Li3In possesses an ML-estimated linear thermal expansion coefficient of 26.5 ×10⁻⁶ K⁻¹.